Estimated by a model fitted to DFT

compound	symmetry	system	functional	result
4H-silicon carbide	-	substitutional oxygen impurity at the silicon site complexed with a substitutional boron impurity at the silicon site	ML-predicted HSE06	binding energy of the complex (B_Si^{-} + O_Si^{0} ⇌ (B_Si-O_Si)^{-}, energy cost of separating the pair) 0.41 eV
ferroelectric orthorhombic hafnium oxide	-	substitutional indium impurity at the hafnium site complexed with a substitutional fluorine impurity at the oxygen site	estimated HSE06	binding energy of the complex (F_O^{+} + In_Hf^{-} ⇌ (F_O-In_Hf)^{0}, energy cost of separating the pair) 0.48 eV
beta-gallium oxide	C2/m, no. 12	sodium interstitial complexed with a substitutional magnesium impurity at the gallium site	estimated HSE06	binding energy of the complex (Fermi level at the host's own trapped hole's level, energy cost of separating the pair) 0.12 eV
alpha-alumina	R-3c, no. 167	copper interstitial complexed with a substitutional carbon impurity at the oxygen site	ML-HSE06	binding energy of the complex (C_O^{2-} + Cu_i^{+} ⇌ (C_O-Cu_i)^{-}, energy cost of separating the pair) 2.42 eV
monoclinic ZrO2	P21/c	Cd on Zr's site next to Sc on Zr's site	estimated HSE06	binding energy of the complex (neutral defects, energy cost of separating the pair) 0.78 eV